Estimates, from a fitted model

Columns: ML-estimated lattice constant a [nm]; ML-estimated Debye temperature Θ_D [kelvin]; ML-estimated thermal conductivity k [W/(m K)]; ML-estimated tensile modulus [GPa]
lanthanum aluminum platinum oxide La₂AlPtO₆ (R3̄c) is 0.6128 414 3.7 191
NaBr₀.₅F₀.₅ (Fm3̄m) is 0.4877 304 3.1 43.5
samarium aluminum nickel germanide Sm₃Al₃NiGe₂ (P6̄2m) is 0.687 345 10 132
copper niobium selenide CuNbSe₃ (R3̄) is 0.5711 207 1.6 53
intermetallic Pr₄Mn₃ (I4̄3d) is 1.104 172 1.3 39.7
intermetallic V₃Ru (Pm3̄n) is 0.4683 503 36 277
CrAs0.98Se0.02Pt (P-62m) is 0.658 247 3.2 127
cesium iridium bromide Cs₂IrBr₆ (Fm3̄m) is 1.070 106 0.57 14.6
Er₂.₅₅Ho₀.₄₅Zn₀.₅SiS₇ (P6₃) is 1.000 301 1.0 91
LiSiLaO₄ (I4̄) is 0.652 513 3.4 143
Sm2.4Ce0.6GaN (Pm-3m) is 0.5016 274 8 119
intermetallic TbV₁₁Mo (I4/mmm) is 0.895 350 12 121
Pt5SiHg (P4/mmm) is 0.3988 230 28 174
Sb8Pd7Ru9 (Fm-3m) is 0.748 254 7.4 152
PdTe₀.₉₂Bi₀.₀₈ (P6₃/mmc) is 0.5884 201 10 69
copper zinc rhodium oxide Cu₀.₉Zn₀.₁Rh₂O₄ (I4₁/amd) is 0.746 336 6.4 113
rubidium tin oxide Rb₃SnO₇ (P4/mbm) is 0.799 249 1.2 41.7
CeSbS₂O (P4/nmm) is 0.4027 258 1.0 77
Se₀.₄Te₀.₆Ca (P2₁3) is 0.5577 266 4.2 68
praseodymium palladium oxide PrPd₃O₄ (Pm3̄n) is 0.5883 373 5.6 150
ZnTe₀.₃₃Se₀.₆₇ (F4̄3m) is 0.5731 256 6.9 72
CaRu2Al2 (I4/mmm) is 0.4768 343 24 134
FeMoIO₄ (P4/nmm) is 0.730 243 2.2 46.7
gadolinium platinum arsenide GdPt₄As₂ (P4₂/mnm) is 0.710 208 7.0 117
intermetallic Tl₂Ti (P4/nmm) is 0.4555 175 12 74
TmGe₂Pd₅ (I4/mmm) is 0.726 245 10 116
SiPdSb (P-62m) is 0.653 265 13 106
Fe₀.₆₁Mg₀.₃₉Sb₂O₄ (P4₂/mbc) is 0.889 290 2.0 65
titanium tungsten boride Ti₀.₉W₀.₁B₂ (P6/mmm) is 0.3179 1081 80 584
tantalum zinc oxide Ta₂Zn₂O₇ (Fd3̄m) is 0.998 449 1.8 221
FePO3 (R-3c) is 0.673 497 3.9 116
Ba2LaCu2SbS8 (P4/mmm) is 0.761 258 0.69 61